Estimated by a model fitted to DFT

gallium phosphide (111)B/Bi2GeTe4(0001); ML-estimated r2SCAN+rVV10; ideal work of separation 0.4 J/m2
Pm-3m TiIr3(111) on Fd-3m Si(100); ML-estimated r2SCAN+rVV10 (remark: this method failed a lab check: work of separation); ideal work of separation 3.8 J/m2